Surrogate-model predictions

| Compound | Space group | Case | Method | Remark | Result |
|---|---|---|---|---|---|
| SiC | No. 186 | diffusion of interstitial manganese, 4H, q = -1 | ML-predicted r2SCAN | - | migration barrier 2.44 eV |
| β-Ga2O3 | - | nearest-neighbor Si_Ga–Na_Ga pair | ML-estimated HSE06 | - | association energy (energy released on pairing) for Na_Ga^{×} + Si_Ga^{•} -> (Na_Ga–Si_Ga)^{•} 0.48 eV |
| rutile SnO2 | - | nearest-neighbor Mg_Sn–B_Sn pair | surrogate HSE06 | - | association energy (energy released on pairing) for B_Sn^{•} + Mg_Sn^{×} -> (B_Sn–Mg_Sn)^{•} 1.55 eV |
| GaN | - | nearest-neighbor N_i–Hf_Ga pair | estimated HSE06 | - | association energy (energy released on pairing) for Hf_Ga^{•} + N_i′ -> (Hf_Ga–N_i)^{×} 1.47 eV |
| zincblende BN | - | nearest-neighbor Cu_i–Sc_B pair | ML-estimated HSE06 | shallow levels aren't counted | (+/0) CTL above the VBM 4.62 eV |
| β-Si3N4 | - | nearest-neighbor La_Si–Fe_Si pair | surrogate HSE06 | shallow levels aren't counted | (−/2−) CTL above the VBM 2.24 eV |
| Si | - | substitutional vanadium impurity neighboring a substitutional gold impurity | ML-predicted HSE06 | - | association energy (energy released on pairing) for neutral pair from neutral constituents 1.39 eV |
| In2O3 | Ia-3 | Ga migration by the interstitial mechanism, bixbyite, charge +1 | ML-estimated r2SCAN | - | migration barrier 1.28 eV |
| GeO2 | No. 136 | diffusion of interstitial indium, rutile, q = +1 | surrogate r2SCAN | - | migration barrier 0.6 eV |
| anatase (TiO2) | - | nearest-neighbor Mg_Ti–Cu_Ti pair | surrogate HSE06 | shallow levels aren't counted | (4−/5−) CTL above the VBM 2.2 eV |
| bixbyite Y2O3 | - | nearest-neighbor F_i–Be_i pair | ML-estimated HSE06 | shallow levels aren't counted | (2+/+) CTL above the VBM 0.48 eV |
| Ge | - | V_Ge-mediated Au_Ge diffusion, q = -1 | ML-predicted r2SCAN | - | migration barrier 1.07 eV |